# Neural-network predictions for known or invented materials (not simulated directly)

Within ML-r2SCAN+U, with HSE06's ε∞, GaTi6VO16 in Pmna is found to have a low-frequency dielectric constant of 127. Antisite Ag on the Mg sublattice in AlMg2AgS4 in I-42m was studied in ML-hybrid DFT (HSE06) (remark: further charges may be stable), where its (+1/0) defect level above the top of the valence band equals 0.11 eV. R-3m Th3N4(01-15) on P42/mnm MnO2(100) was studied in ML-r2SCAN+rVV10 with HSE06 band edges, where its VBO (Th3N4 − MnO2) equals 1.35 eV. Tm4Na5Si4O16F in I-4 was studied in ML-hybrid DFT (HSE06), where its ion-clamped dielectric constant equals 2.85. Within ML-DFT (r2SCAN), TiAl3 on BeTe(001) is found to have a γ_int of 1.05 J m-2. The (112) surface of NaLaMg2F8 in I422 was studied in ML-DFT (r2SCAN), where its E_vac − E_VBM equals 8.66 eV. Within ML-HSE06, on the structure from rev-vdW-DF2, GaBr (gallium monobromide) in Cmcm is found to have an ε∞ (HSE06) of 7.13. Cs4Zn3CdS12 in Pm-3m was studied in ML-r2SCAN+rVV10, where its valence-band hole effective mass equals 1.45 m_0. Within ML-hybrid DFT (HSE06), PdSbSe in P3m1 is found to have an estimated E_gap of 0.00 eV. Within ML-r2SCAN+rVV10, a GdKSe2(0001) slab in R-3m is found to have an E_vac − E_VBM of 2.08 eV. SrMg2P2O8 in P-3 was studied in an ML model of an optimally tuned hybrid with spin-orbit coupling, where its estimated E_gap equals 9.06 eV. ZrMo2(111)/Ca2Si(100) was studied in ML-r2SCAN+rVV10 with HSE06 band edges (remark: this method failed a lab check), where its φBn equals 0.24 eV.